Predictions of a model fitted to DFT (not calculations).

[ML-r²SCAN+rVV10] R-3m LiPb(11-20) on Fm-3m Cu(100): contact potential difference Φ(LiPb) − Φ(Cu) = -0.81 eV
[ML-r²SCAN+rVV10] Nb6C5(11-1) (C2/m)/TbTe(100) (Fm-3m): contact potential difference Φ(Nb6C5) − Φ(TbTe) = 0.38 eV
[ML-r²SCAN+rVV10] Fm-3m TiN(100) on R-3m PtCoO2(0001): contact potential difference Φ(TiN) − Φ(PtCoO2) = -2.40 eV
[ML-r²SCAN+rVV10] Pnma Co2Si(100) on P63/mcm Mn5Ge3(10-10): contact potential difference Φ(Co2Si) − Φ(Mn5Ge3) = -0.56 eV
[ML-r²SCAN+rVV10] TaAs(001) (I4_1md)/Sb2Te(0001) (P-3m1): contact potential difference Φ(TaAs) − Φ(Sb2Te) = 0.01 eV
[ML-r²SCAN+rVV10] P63/mmc Co(10-11) on Pnma PtSi(001): contact potential difference Φ(Co) − Φ(PtSi) = -0.02 eV
[ML-r²SCAN+rVV10] YSb(100) (Fm-3m)/FePd(001) (P4/mmm): contact potential difference Φ(YSb) − Φ(FePd) = -0.42 eV
[ML-r²SCAN+rVV10] CoSn(10-10) (P6/mmm)/Mn2Au(001) (I4/mmm): contact potential difference Φ(CoSn) − Φ(Mn2Au) = 0.34 eV
[ML-r²SCAN+rVV10] Ti2InN(0001) (P6_3/mmc)/ZrRh3(110) (Pm-3m): contact potential difference Φ(Ti2InN) − Φ(ZrRh3) = 0.29 eV
[ML-r²SCAN+rVV10] TiO(201) (C2/m)/CoGe2(201) (Cmce): contact potential difference Φ(TiO) − Φ(CoGe2) = -1.93 eV
[ML-r²SCAN+rVV10] LaMg2(111) (Fd-3m)/Ir(111) (Fm-3m): contact potential difference Φ(LaMg2) − Φ(Ir) = -2.48 eV
[ML-r²SCAN+rVV10] Sn(100) (I4_1/amd)/ThNi2(10-10) (P6/mmm): contact potential difference Φ(Sn) − Φ(ThNi2) = -0.59 eV
[ML-r²SCAN+rVV10] Mo2C(010) (Pbcn)/Sc5Si3(0001) (P6_3/mcm): contact potential difference Φ(Mo2C) − Φ(Sc5Si3) = 1.35 eV
[ML-r²SCAN+rVV10] Pd4Se(001) (P-42_1c)/Ti3O(10-11) (P-31c): contact potential difference Φ(Pd4Se) − Φ(Ti3O) = 1.34 eV
[ML-r²SCAN+rVV10] Nb3Se4(11-20) (P6_3/m)/TiW(100) (Fd-3m) [bcc (100)]: contact potential difference Φ(Nb3Se4) − Φ(TiW) = 0.97 eV
[ML-r²SCAN+rVV10] MnIr(112) (P4/mmm)/Ho(111) (Fm-3m): contact potential difference Φ(MnIr) − Φ(Ho) = 1.08 eV
[ML-r²SCAN+rVV10] Os(10-10) (P6_3/mmc)/La(0001) (P6_3/mmc): contact potential difference Φ(Os) − Φ(La) = 1.80 eV
[ML-r²SCAN+rVV10] TaSi2(10-10) (P6_422)/Pd(110) (Fm-3m): contact potential difference Φ(TaSi2) − Φ(Pd) = -0.94 eV
[ML-r²SCAN+rVV10] Co2Si(001) (Pnma)/PdGe(011) (Pnma): contact potential difference Φ(Co2Si) − Φ(PdGe) = 0.04 eV
[ML-r²SCAN+rVV10] P63/mmc Ti2GaN(0001) on Pm-3m PdCu3(111): contact potential difference Φ(Ti2GaN) − Φ(PdCu3) = -0.03 eV
[ML-r²SCAN+rVV10] P6/mmm YSi2(10-10) on Im-3m Nb(110): contact potential difference Φ(YSi2) − Φ(Nb) = -0.09 eV
[ML-r²SCAN+rVV10] ScPd3(111) (Pm-3m)/Ti5Si3(0001) (P6_3/mcm), coincidence cell 3: contact potential difference Φ(ScPd3) − Φ(Ti5Si3) = 1.17 eV
[ML-r²SCAN+rVV10] Zr3AlN(010) (Cmcm)/WN(10-10) (P-6m2), coincidence cell 2: contact potential difference Φ(Zr3AlN) − Φ(WN) = -1.14 eV
[ML-r²SCAN+rVV10] TiSi2(010) (Cmcm)/Hf5Si3(10-10) (P6_3/mcm): contact potential difference Φ(TiSi2) − Φ(Hf5Si3) = 1.35 eV